# A fitted model's guesses for known or invented materials (not calculations)

| Crystal | Symmetry | System | Method | Remark | Result |
|---|---|---|---|---|---|
| (01-1)-oriented triclinic FrNaCuMn4O10 surface | P-1, No. 2 | - | ML-r²SCAN | - | IP 4.1 eV |
| cubic Mg4P6N12O | I-43m, No. 217 | V_O center | ML-HSE06 | further charges may be stable | (0/−) defect level above the top of the valence band 5.2 eV |